Compound  Space group  Functional  Result
WIrMoIn2N  Cm  ML-r2SCAN  cohesive energy per atom 5.3 eV atom⁻¹
Tl2Se2BrCl  Fmmm  ML-r2SCAN + spin-orbit coupling  conduction-band spin-splitting coefficient α 0.000 eV Å